Estimated by a model fitted to DFT

Crystal & Method & Remark & Work of separation [J/m²] \\
\hline
TiRu(100) deposited on ZnTe(110) & surrogate r²SCAN+rVV10 & this method failed a lab check: work of separation & 2.2 \\
P63/mmc Pt2Si3(0001) on Fm-3m CaO(100) & surrogate r²SCAN+rVV10 & this method failed a lab check: work of separation & 1.5 \\
Zr$_{2}$Si(101) deposited on GaP(100) & surrogate r²SCAN+rVV10 & this method failed a lab check: work of separation & 3.1 \\
YCu$_{5}$(11$\bar{2}$1) deposited on Mo$_{3}$B$_{2}$(110) & surrogate r²SCAN+rVV10 & - & 4 \\
TiSe$_{2}$(0001) deposited on TiC(100) & surrogate r²SCAN+rVV10 & - & 0.7 \\
Fm-3m YH2(111) on Pm-3m TiIr3(100) & surrogate r²SCAN+rVV10 & - & 3.3 \\
TiC(100) deposited on B$_{6}$As(0001) & surrogate r²SCAN+rVV10 & this method failed a lab check: work of separation & 2.7 \\
R-3m Bi(0001) on Pm-3m TiRe(111) & surrogate r²SCAN+rVV10 & - & 2.4 \\
TiRe(100) deposited on LuMg(100) & surrogate r²SCAN+rVV10 & - & 4.3 \\
HfMo$_{2}$(110) deposited on MnAl(201) & surrogate r²SCAN+rVV10 & - & 4.4 \\
Ta(110) deposited on Ti$_{3}$AlC(110) & surrogate r²SCAN+rVV10 & - & 4.6 \\
Fm-3m VN(100) on Im-3 IrP3(100) & surrogate r²SCAN+rVV10 & this method failed a lab check: work of separation & 1.3 \\
NbTe$_{2}$(10$\bar{1}$) deposited on cubic C(100) & surrogate r²SCAN+rVV10 & this method failed a lab check: work of separation & 1.3 \\
Ni$_{3}$S$_{2}$(21$\bar{3}$1) deposited on NaBr(110) & surrogate r²SCAN+rVV10 & this method failed a lab check: work of separation & 0.4 \\
Fm-3m NdSb(100) on Fm-3m SrTe(100) & surrogate r²SCAN+rVV10 & this method failed a lab check: work of separation & 0.9 \\
LiGaO$_{2}$(010)/Re(0001) interface & surrogate r²SCAN+rVV10 & this method failed a lab check: a work of adhesion's change between two substrates & 1.6 \\
Pt(100) deposited on Zn$_{3}$P$_{2}$(001) & surrogate r²SCAN+rVV10 & this method failed a lab check: work of separation & 3.2 \\
Ti$_{9}$Se$_{2}$(010) deposited on YAg(110) & surrogate r²SCAN+rVV10 & - & 2 \\
LaRh(010) deposited on tetragonal ZrO$_{2}$(100) & surrogate r²SCAN+rVV10 & this method failed a lab check: work of separation & 1.4 \\
PtCoO$_{2}$(01$\bar{1}$2) deposited on AlGaAs$_{2}$(100) [zincblende (110)] & surrogate r²SCAN+rVV10 & this method failed a lab check: work of separation & 1.4 \\
TiSi$_{2}$(010) [Cmcm] deposited on Ir$_{3}$Si$_{4}$(100) & surrogate r²SCAN+rVV10 & - & 3.5 \\
I4/mmm NbPd3(101) on I41/amd Sn(110) & surrogate r²SCAN+rVV10 & - & 3.2 \\
β-W(110) deposited on AlF$_{3}$(01$\bar{1}$2) & surrogate r²SCAN+rVV10 & this method failed a lab check: work of separation & 0.7 \\
Ag$_{2}$GeO$_{3}$(010) deposited on Te$_{2}$O$_{5}$(001) & surrogate r²SCAN+rVV10 & - & 1.1 \\
Fm-3m Ir2P(110) on Fm-3m Pd(111) & surrogate r²SCAN+rVV10 & - & 3.7 \\
quartz-type GeO$_{2}$(0001)/Os(0001) interface & surrogate r²SCAN+rVV10 & this method failed a lab check: a work of adhesion's change between two substrates & 0.7 \\
BaZrN$_{2}$(001) deposited on InGaP$_{2}$(001) [zincblende (100)] & surrogate r²SCAN+rVV10 & - & 1.4 \\
Ti(10$\bar{1}$0) deposited on Ge(100) & surrogate r²SCAN+rVV10 & this method failed a lab check: work of separation & 3.6 \\
NdCd(100) deposited on SrCuAs(10$\bar{1}$0) & surrogate r²SCAN+rVV10 & this method failed a lab check: work of separation & 1.5 \\
V(110) deposited on MnSe(100) & surrogate r²SCAN+rVV10 & this method failed a lab check: work of separation & 2.4 \\
BaMoO$_{3}$(111) deposited on HfIr$_{3}$(111) & surrogate r²SCAN+rVV10 & - & 4.6 \\
KNiF$_{3}$(100) deposited on Pb$_{2}$ZrTiO$_{6}$(110) [perovskite (100)] & surrogate r²SCAN+rVV10 & - & 1.7 \\